compound	symmetry	functional	mean sound speed [km/s]
CuSb$_2$Te$_4$	C2/m	ML-r2SCAN+rVV10	1.65
LiCo$_4$Si$_8$	Pm$\bar{3}$m	ML-r²SCAN	4.65
Ti$_9$Pd$_5$RhS$_{20}$	P$\bar{1}$	ML-r²SCAN	3.02
Cs2TcBr6	Fm-3m	ML-r2SCAN+rVV10	1.55
Ca$_2$Pd$_3$Sn	R$\bar{3}$m	ML-r²SCAN	2.52
PdPtAgRu	Pmmm	ML-r²SCAN	2.61
Ba$_2$Mg$_{12}$Sn$_7$	P$\bar{3}$	ML-r²SCAN	3.01
Y4RhAu2	C2/m	ML-r²SCAN	1.89
OAg$_2$	Imma	ML-r²SCAN	1.53
CeIr$_2$Si	I4$_1$/amd	ML-r²SCAN	2.57
Hf$_{14}$NbNi	Cm	ML-r²SCAN	2.15
CrMn$_3$Co$_4$	P$\bar{6}$m2	ML-r²SCAN	3.67